Crystal	Symmetry	Method	Result
Bi2CuZn2La2	P-3m1	ML-DFT-r2SCAN	plasma frequency 2.61 eV
MoBiIn5ZnCa6S3	Cm	ML-DFT-r2SCAN	plasma frequency 2.31 eV
PbNb2Ta	P4/nmm	ML-DFT-r2SCAN	plasma frequency 4.19 eV
SnIn3Ni	C2/m	ML-DFT-r2SCAN	plasma frequency 5.22 eV
SrLaBeCo	Pmm2	ML-r2SCAN+rVV10	plasma frequency 2.24 eV
Au3AgCa3Si2	P-62m	ML-DFT-r2SCAN	plasma frequency 4.11 eV
SrLa	P4/nmm	ML-DFT-r2SCAN	plasma frequency 2.20 eV
Zn8Cu4Sr	I4/mmm	ML-DFT-r2SCAN	plasma energy in r2SCAN 5.58 eV
Cu3Ir2	P4/nmm	ML-DFT-r2SCAN	plasma frequency 5.17 eV
Mo2Al3	P-1	ML-DFT-r2SCAN	plasma frequency 2.93 eV
MgFeRh2	P4/mmm	ML-DFT-r2SCAN	plasma frequency 4.84 eV
ZrV2Si2AgGeBi2	P-42m	ML-DFT-r2SCAN	plasma frequency 2.66 eV
Ti3BeB4Pt	P-6m2	ML-DFT-r2SCAN	plasma energy in r2SCAN 3.27 eV
La2Y	Pnma	ML-DFT-r2SCAN	plasma frequency 2.49 eV
Au9Ru2Ir3Al3	C2/c	ML-DFT-r2SCAN	plasma energy in r2SCAN 3.28 eV
Y2Ni8Ge7Ir4	P2/m	ML-DFT-r2SCAN	plasma frequency 2.77 eV
AlCuFeSc	F-43m	ML-DFT-r2SCAN	plasma frequency 3.70 eV
Y6IrTe5	C2/m	ML-r2SCAN+rVV10	plasma frequency 1.54 eV
ScTi2	P-6	ML-DFT-r2SCAN	plasma frequency 2.32 eV
FePd5Cu4	P4/mmm	ML-DFT-r2SCAN	plasma frequency 5.44 eV
Hf3TeN3	I-43m	ML-r2SCAN, from the Fermi surface	mean plasma frequency 2.39 eV
Al4Au2Sc3	C2/m	ML-DFT-r2SCAN	plasma frequency 3.52 eV
Pd8Be	Fm-3m	ML-DFT-r2SCAN	plasma frequency 5.98 eV
Rh7Sb4S4	C2/m	ML-DFT-r2SCAN	plasma frequency 2.05 eV
Au5Sn6NiSc3	R-3m	ML-DFT-r2SCAN	plasma frequency 3.80 eV
Ir5Y6LaSe8S3	P63mc	ML-r2SCAN+rVV10	plasma frequency 1.81 eV
Zn2Ba3Si4	C2/m	ML-DFT-r2SCAN	plasma frequency 2.25 eV
Ni8V2Mg3Ge8	Cmcm	ML-DFT-r2SCAN	plasma frequency 2.30 eV
Al10Cu2Hf	Cmcm	ML-DFT-r2SCAN	plasma frequency 4.28 eV
NiV3C	P21/m	ML-DFT-r2SCAN	plasma frequency 2.20 eV
In3Fe4SiNi5Pt3	P1	ML-DFT-r2SCAN	plasma frequency 3.71 eV
Ru3Sc2Ge5	Ibam	ML-DFT-r2SCAN	plasma frequency 1.30 eV